Estimated by a model fitted to DFT

| crystal | method | work of separation per unit area [J/m²] |
|---|---|---|
| ZrSi2(010) deposited on ScB12(100) | estimated r²SCAN+rVV10 | 4.1 |